Predictions of a model fitted to DFT for possibly hypothetical materials.

1. bilayer Re3Si4Br: ML-r2SCAN+rVV10 (remark: this method failed a lab check) reversible work of separation per unit interface area 0.39 J/m^2
2. two-layer SnTe2: ML-r2SCAN+rVV10 (remark: this method failed a lab check) reversible work of separation per unit interface area 0.32 J/m^2
3. two-layer V2SeO6: ML-r2SCAN+rVV10 (remark: this method failed a lab check) reversible work of separation per unit interface area 0.50 J/m^2
4. two-layer HfTeS: ML-r2SCAN+rVV10 (remark: this method failed a lab check) reversible work of separation per unit interface area 0.28 J/m^2
5. bilayer LiPH2O2: ML-r2SCAN+rVV10 (remark: this method failed a lab check) reversible work of separation per unit interface area 0.15 J/m^2
6. two-layer WCu2Se4: ML-r2SCAN+rVV10 (remark: this method failed a lab check) reversible work of separation per unit interface area 0.31 J/m^2
7. bilayer NbCoTe2: ML-r2SCAN+rVV10 (remark: this method failed a lab check) reversible work of separation per unit interface area 0.37 J/m^2
8. bilayer As2S3: ML-r2SCAN+rVV10 (remark: this method failed a lab check) reversible work of separation per unit interface area 0.26 J/m^2
9. two-layer ZrTiO4: ML-r2SCAN+rVV10 (remark: this method failed a lab check) reversible work of separation per unit interface area 0.41 J/m^2
10. bilayer MgBi2Te4: ML-r2SCAN+rVV10 (remark: this method failed a lab check) reversible work of separation per unit interface area 0.29 J/m^2
11. bilayer SiP2S6: ML-r2SCAN+rVV10 (remark: this method failed a lab check) reversible work of separation per unit interface area 0.26 J/m^2
12. bilayer ThSe3: ML-r2SCAN+rVV10 (remark: this method failed a lab check) reversible work of separation per unit interface area 0.28 J/m^2
13. two-layer GeAsSe: ML-r2SCAN+rVV10 (remark: this method failed a lab check) reversible work of separation per unit interface area 0.27 J/m^2
14. two-layer TaNi2S2: ML-r2SCAN+rVV10 (remark: this method failed a lab check) reversible work of separation per unit interface area 0.38 J/m^2
15. two-layer Sb2Se2O: ML-r2SCAN+rVV10 (remark: this method failed a lab check) reversible work of separation per unit interface area 0.33 J/m^2
16. two-layer Sb2O3: ML-r2SCAN+rVV10 (remark: this method failed a lab check) reversible work of separation per unit interface area 0.35 J/m^2